| formula | space group | functional | direct-transition absorption onset at α = 1 × 10⁴ cm⁻¹ [eV] |
|---|---|---|---|
| Ti$_3$Gd$_4$TeO$_{14}$ | Cmmm, No. 65 | ML-r2SCAN shifted to the HSE06 gap | 3.38 |
| FrKCl$_2$O$_8$ | R$\bar{3}$m, No. 166 | ML-r2SCAN shifted to the HSE06 gap | 8.74 |
| ordered ScAl$_{0.4}$Ga$_{0.6}$CuO$_4$ | Cm, No. 8 | ML-r2SCAN+U shifted to the HSE06 gap | 3.59 |
| Cs1 F6 Li1 Pb1 | P-31c, no. 163 | ML-r2SCAN shifted to the HSE06 gap | 5.93 |
| PaSc$_2$Rb$_2$S$_6$ | C2/m, No. 12 | ML-r2SCAN+rVV10 shifted to the HSE06 gap | 1.60 |
| PtMgEuH$_4$ | P2$_1$3, No. 198 | ML-r2SCAN shifted to the HSE06 gap | 2.17 |
| V$_2$Y$_2$O$_7$ | P1, No. 1 | ML-r2SCAN+U shifted to the HSE06 gap | 2.01 |
| K2YBiS4 | P2/m | ML-r2SCAN shifted to the HSE06 gap | 3.25 |
| In$_4$Tl$_5$U$_2$Br$_{13}$Cl$_2$ | Cm, No. 8 | ML-r2SCAN+rVV10 shifted to the HSE06 gap | 2.29 |
| MgSbPO$_6$ | P2$_1$, No. 4 | ML-r2SCAN shifted to the HSE06 gap | 5.30 |
| ordered Cs$_{7.5}$Rb$_{0.5}$EuSbTe$_2$As | P4mm, No. 99 | ML-r2SCAN+rVV10 shifted to the HSE06 gap | 1.36 |
| Rh$_2$BiY$_3$Sr$_2$O$_{12}$ | P4nc, No. 104 | ML-r2SCAN shifted to the HSE06 gap | 1.53 |
| Cs$_2$Po$_2$Ge$_2$O$_7$ | P$\bar{3}$m1, No. 164 | ML-r2SCAN shifted to the HSE06 gap | 3.34 |
| Rh$_2$MgO$_4$ | I4$_1$/amd, No. 141 | ML-r2SCAN+U shifted to the HSE06 gap | 3.22 |
| CrPdCs$_2$S$_4$ | C2/c, No. 15 | ML-r2SCAN+rVV10 shifted to the HSE06 gap | 1.54 |
| C10H14Cl4CdN4 | C2/c | ML-r2SCAN+rVV10 shifted to the HSE06 gap | 4.43 |
| Cd$_5$TeO$_4$ | P3m1, No. 156 | ML-r2SCAN+rVV10 shifted to the HSE06 gap | 0.67 |
| Mo$_2$GaKO$_8$ | P$\bar{1}$, No. 2 | ML-r2SCAN+U shifted to the HSE06 gap | 5.29 |
| C$_6$H$_7$N$_3$O$_2$ | P2$_1$/c, No. 14 | ML-r2SCAN+rVV10 shifted to the HSE06 gap | 3.73 |
| Na$_8$As$_2$Se | Immm, No. 71 | ML-r2SCAN+rVV10 shifted to the HSE06 gap | 1.16 |
| N$_{10}$H$_{10}$F$_2$S$_2$ | P$\bar{1}$, No. 2 | ML-r2SCAN+rVV10 shifted to the HSE06 gap | 5.59 |
| Cs$_2$AsO$_5$ | P$\bar{4}$2$_1$m, No. 113 | ML-r2SCAN+rVV10 shifted to the HSE06 gap | 3.47 |
| ordered Sr$_{0.5}$Ca$_{0.5}$O | Pmmn, No. 59 | ML-r2SCAN+rVV10 shifted to the HSE06 gap | 5.19 |
| Ag2Sc2GeO6 | C2/m | ML-r2SCAN shifted to the HSE06 gap | 4.24 |